# Learned estimates of DFT results for real and hypothetical materials (not calculations)

Calculations on Sr3Cd11 (Immm) with ML-r2SCAN yield a reflectivity at the dip of 65.4 %.
Calculations on CeMg4Au (F-43m) with ML-r2SCAN yield a reflectivity at the dip of 52.2 %.
Calculations on PuSbTe (P4/nmm) with ML-r2SCAN+rVV10 yield a reflectivity at the dip of 31.1 %.
With ML-r2SCAN, we obtain for Ta3CrAl2B2 (P3m1) a reflectivity at the dip of 43.4 %.
Calculations on La2Co4GeP3 (P-4m2) with ML-r2SCAN yield a reflectivity at the dip of 39.3 %.
Calculations on Ba2PdCuP2 (P-6m2) with ML-r2SCAN yield a reflectivity at the dip of 27.0 %.
With ML-r2SCAN, we obtain for Ni8Mo3Ru14Pt7Rh4 (P4/mmm) a reflectivity at the dip of 70.2 %.
With ML-r2SCAN, we obtain for Pd5Pt4Zn (Pmmm) a reflectivity at the dip of 63.8 %.
Calculations on NbRh2 (Fd-3m) with ML-r2SCAN yield a reflectivity at the dip of 62.4 %.
With ML-r2SCAN, we obtain for YNi2ZnGa2 (P-3m1) a reflectivity at the dip of 37.3 %.
Calculations on SrCa2MgAu4 (R-3m) with ML-r2SCAN yield a reflectivity at the dip of 53.5 %.
Calculations on YAsLa2Sn (I4mm) with ML-r2SCAN yield a reflectivity at the dip of 37.3 %.
Calculations on ZrZnPtAl (P4/mmm) with ML-r2SCAN yield a reflectivity at the dip of 41.0 %.
Calculations on Pu2PaHI3Br2Cl (R3m) with ML-r2SCAN+rVV10 yield a reflectivity at the dip of 12.3 %.
With ML-r2SCAN, we obtain for Mg2Ag5Zn (Pbam) a reflectivity at the dip of 62.7 %.
With ML-r2SCAN, we obtain for YSnGe (Cmcm) a reflectivity at the dip of 47.6 %.
Calculations on La2TiAsHSe2 (P-6m2) with ML-r2SCAN+rVV10 yield a reflectivity at the dip of 25.0 %.
With ML-r2SCAN, we obtain for Pd2ZrGa (Fm-3m) a reflectivity at the dip of 35.1 %.
Calculations on In2ScMn3 (Pmm2) with ML-r2SCAN yield a reflectivity at the dip of 45.0 %.
With ML-r2SCAN+rVV10, we obtain for CaY2Te3 (Immm) a reflectivity at the dip of 8.5 %.
Calculations on Ag5Sb8 (I-43m) with ML-r2SCAN yield a reflectivity at the dip of 58.8 %.
Calculations on LaCaSi2 (Amm2) with ML-r2SCAN yield a reflectivity at the dip of 39.5 %.
Calculations on SrMgSn2 (R-3m) with ML-r2SCAN yield a reflectivity at the dip of 46.1 %.
Calculations on Ca6Sm2Ni5Ir (P-6) with ML-r2SCAN yield a reflectivity at the dip of 48.5 %.
Calculations on LaY2Co6As9 (Pmmm) with ML-r2SCAN+rVV10 yield a reflectivity at the dip of 41.8 %.
Calculations on LaPbO (P4/nmm) with ML-r2SCAN yield a reflectivity at the dip of 35.4 %.
Calculations on ScPt2Cu (I4/mmm) with ML-r2SCAN yield a reflectivity at the dip of 49.1 %.
With ML-r2SCAN, we obtain for CaAu3Zn2 (P6/mmm) a reflectivity at the dip of 54.6 %.
With ML-r2SCAN, we obtain for Ca2PdGe (Amm2) a reflectivity at the dip of 38.8 %.
With ML-r2SCAN, we obtain for La2Ir3AlGa4 (P-4m2) a reflectivity at the dip of 48.8 %.
Calculations on La2GeSi3 (Fmmm) with ML-r2SCAN yield a reflectivity at the dip of 45.1 %.
Calculations on Y4TiAgAu2 (R-3m) with ML-r2SCAN yield a reflectivity at the dip of 38.1 %.